## MnW2Se4S2 [Cc]
ML-r2SCAN+rVV10 results
predicted least direct gap slope with log volume: 0.1 eV

## FeSn2H12C16O15 [P-1]
ML-r2SCAN+U results
predicted least direct gap slope with log volume: 2.1 eV

## Eu3O8Ta2 [P2_1/c]
ML-r2SCAN results
predicted least direct gap slope with log volume: 1.0 eV

## NbO3Sc [Cmc2_1]
ML-r2SCAN results
predicted least direct gap slope with log volume: -0.8 eV

## Ba2HoNbO6 [Fm-3m]
ML-r2SCAN results
remark: 4f levels left out
predicted least direct gap slope with log volume: -2.7 eV

## Hf8O19Y2 [P-4m2]
ML-r2SCAN results
predicted least direct gap slope with log volume: 1.9 eV

## MgGe2F6 [C2/c]
ML-r2SCAN+rVV10 results
predicted least direct gap slope with log volume: 0.8 eV

## RaCuInSe3 [Cmcm]
ML-r2SCAN+rVV10 results
predicted least direct gap slope with log volume: -3.7 eV

## Ca3Ga4O9 [Cmm2]
ML-r2SCAN results
predicted least direct gap slope with log volume: -2.6 eV

## CuLaPb8S12Sn2 [Cm]
ML-r2SCAN results
predicted least direct gap slope with log volume: 1.5 eV

## Sb2Zn [P4_12_12]
ML-r2SCAN results
predicted least direct gap slope with log volume: -1.7 eV

## LiFe2Te3P4Se5 [Pc]
ML-r2SCAN results
predicted least direct gap slope with log volume: 0.7 eV